Neural-network predictions for materials that may not exist:

## orthorhombic ZnBeSe₂ (No. 33), native Zn interstitial (Znᵢ)
ML-r²SCAN with HSE06 band edges results
remark: further charges may be stable
(0/−) CTL below the CBM: 0.74 eV

## rhombohedral Ag₃VSe₃S (No. 160), substitutional F on the S site (F(S))
ML-r²SCAN+rVV10 with HSE06 band edges results
remark: further charges may be stable
(0/−) CTL below the CBM: 0.41 eV